amorphous Si0.6Mg0.4O1.6 on top of single-layer MoS2 was studied in ML-r2SCAN with hybrid band edges (remark: a learned potential made the glass; this method failed a lab check), where its electron injection barrier equals 2.92 eV.
Within ML-r2SCAN with hybrid band edges, amorphous Mg0.6Ti0.4O1.4 on top of single-layer MoS2 (remark: a learned potential made the glass; this method failed a lab check) is found to have an electron injection barrier of 2.24 eV.
Within ML-r2SCAN with hybrid band edges, amorphous B0.8Al0.2O1.5 on top of single-layer WS2 (remark: a learned potential made the glass; this method failed a lab check) is found to have an electron injection barrier of 2.96 eV.
Within ML-r2SCAN with hybrid band edges, amorphous Al0.9Ta0.1O1.6 on top of 3C-SiC (remark: a learned potential made the glass; this method failed a lab check) is found to have an electron injection barrier of 2.42 eV.
Within ML-r2SCAN with hybrid band edges, amorphous Ti1S1.45N0.36 on 4H-SiC (remark: a learned potential made the glass; this method failed a lab check) is found to have an electron injection barrier of -0.15 eV.
amorphous AlPrO3 on top of single-layer MoS2 was studied in ML-r2SCAN with hybrid band edges (remark: a learned potential made the glass; this method failed a lab check; 4f levels left out), where its electron injection barrier equals 3.33 eV.
Within ML-r2SCAN with hybrid band edges, amorphous Ti0.9Sc0.1O1.95 on top of GaSb (remark: a learned potential made the glass; this method failed a lab check) is found to have an electron injection barrier of 0.81 eV.
Within ML-r2SCAN with hybrid band edges, amorphous Hf0.6Si0.4S1.22N0.52 on top of 4H-SiC (remark: a learned potential made the glass; this method failed a lab check) is found to have an electron injection barrier of 0.60 eV.
Within ML-r2SCAN with hybrid band edges, amorphous Ba0.7Si0.3O0.95N0.24 on top of single-layer MoS2 (remark: a learned potential made the glass; this method failed a lab check) is found to have an electron injection barrier of 2.53 eV.
Within ML-r2SCAN with hybrid band edges, amorphous Zr0.9La0.1O1.19P0.51 on top of 4H-SiC (remark: a learned potential made the glass; this method failed a lab check) is found to have an electron injection barrier of -0.21 eV.
amorphous Nb0.7B0.3O2.2 on 4H-SiC was studied in ML-r2SCAN with hybrid band edges (remark: a learned potential made the glass; this method failed a lab check), where its electron injection barrier equals -0.01 eV.
Within ML-r2SCAN with hybrid band edges, amorphous Lu2O3 on top of single-layer MoS2 (remark: a learned potential made the glass; this method failed a lab check) is found to have an electron injection barrier of 3.18 eV.
Within ML-r2SCAN with hybrid band edges, amorphous Y0.9Ho0.1S0.91N0.39 on top of GaN (remark: a learned potential made the glass; this method failed a lab check; 4f levels left out) is found to have an electron injection barrier of 0.71 eV.
amorphous Al0.9Nb0.1O1.6 on top of InGaP2 was studied in ML-r2SCAN with hybrid band edges (remark: a learned potential made the glass; this method failed a lab check), where its electron injection barrier equals 1.95 eV.
amorphous Zn0.6Zr0.4O1.4 on top of GaN was studied in ML-r2SCAN with hybrid band edges (remark: a learned potential made the glass; this method failed a lab check), where its electron injection barrier equals 0.65 eV.
amorphous Nd0.7Ho0.3O1.5 on top of GaN was studied in ML-r2SCAN with hybrid band edges (remark: a learned potential made the glass; this method failed a lab check; 4f levels left out), where its electron injection barrier equals 1.34 eV.
Within ML-r2SCAN with hybrid band edges, amorphous Ti0.8Al0.2O1.9 on top of GaN (remark: a learned potential made the glass; this method failed a lab check) is found to have an electron injection barrier of 0.81 eV.
Within ML-r2SCAN with hybrid band edges, amorphous Tm0.9Al0.1O1.5 on top of Ge (remark: a learned potential made the glass; this method failed a lab check; 4f levels left out) is found to have an electron injection barrier of 2.73 eV.
amorphous Ge2Ta2O7 on top of 4H-SiC was studied in ML-r2SCAN with hybrid band edges (remark: a learned potential made the glass; this method failed a lab check), where its electron injection barrier equals 0.54 eV.
amorphous Mg0.8Nb0.2O1.11N0.12 on top of Si was studied in ML-r2SCAN with hybrid band edges (remark: a learned potential made the glass; this method failed a lab check), where its electron injection barrier equals 1.11 eV.
amorphous Zr0.7P0.3O2.15 on top of SiGe3 was studied in ML-r2SCAN with hybrid band edges (remark: a learned potential made the glass; this method failed a lab check), where its electron injection barrier equals 2.35 eV.
amorphous In0.7Al0.3O1.5 on 4H-SiC was studied in ML-r2SCAN with hybrid band edges (remark: a learned potential made the glass; this method failed a lab check), where its electron injection barrier equals -1.85 eV.
amorphous Be0.8P0.2O1.8N0.2 on top of GaN was studied in ML-r2SCAN with hybrid band edges (remark: a learned potential made the glass; this method failed a lab check), where its electron injection barrier equals 3.45 eV.
amorphous Ta2O5 on top of SiGe3 was studied in ML-r2SCAN with hybrid band edges (remark: a learned potential made the glass; this method failed a lab check), where its electron injection barrier equals 1.19 eV.